Estimated by a model fitted to DFT

P42/mmc PtS(101) on P-3m1 Nd2O2Se(0001) / estimated r²SCAN+rVV10 / W_sep: 0.97 J m⁻²
Im-3m Li(111) on Pnma Ca3SiO(110) / estimated r²SCAN+rVV10 (remark: this method failed a lab check: work of separation) / W_sep: 1.15 J m⁻²
Cmcm Nb2B3 (010)/I-42d CuPN2 (101) junction / estimated r²SCAN+rVV10 (remark: this method failed a lab check: work of separation) / W_sep: 3.41 J m⁻²
Cmcm CaAg (001)/P21/c Co2Al9 (101) junction / estimated r²SCAN+rVV10 / W_sep: 2.01 J m⁻²
P63/mmc Mg (0001)/Fddd TiGe2 (001) junction / estimated r²SCAN+rVV10 / W_sep: 1.57 J m⁻²
Cmcm NiB (110)/Cmcm CrB (111) junction / estimated r²SCAN+rVV10 / W_sep: 3.98 J m⁻²
Fm-3m TaC (100)/Immm Nb3B4 (001) junction / estimated r²SCAN+rVV10 / W_sep: 5.53 J m⁻²
P-62m Yb3Si5 (10-11)/Fm-3m CoO (100) junction / estimated r²SCAN+rVV10 (remark: this method failed a lab check: work of separation) / W_sep: 1.1 J m⁻²
Immm Na2PtO2 (011)/I-42d AgAlTe2 (101) junction / estimated r²SCAN+rVV10 / W_sep: 0.35 J m⁻²
Fm-3m CaS (100)/I-42d CuInTe2 (001) junction / estimated r²SCAN+rVV10 / W_sep: 0.27 J m⁻²
Pnnm CuSe2 (010)/P21/m PbTi3O7 (001) junction / estimated r²SCAN+rVV10 (remark: this method failed a lab check: work of separation) / W_sep: 0.31 J m⁻²
P-6m2 LiPd (10-10)/P6/mmm ThNi2 (10-10) junction / estimated r²SCAN+rVV10 / W_sep: 3.5 J m⁻²
Pnma NiGe (011)/Fm-3m Ir (111) junction / estimated r²SCAN+rVV10 / W_sep: 3.29 J m⁻²
Fm-3m NbC (100)/P-3m1 HfS2 (0001) junction / estimated r²SCAN+rVV10 (remark: this method failed a lab check: work of separation) / W_sep: 0.87 J m⁻²
Fm-3m NdTe(100) on Fm-3m Ag(110) / estimated r²SCAN+rVV10 / W_sep: 1.17 J m⁻²
Fm-3m Ir (100)/P6/mmm TaB2 (10-12) junction / estimated r²SCAN+rVV10 / W_sep: 5.52 J m⁻²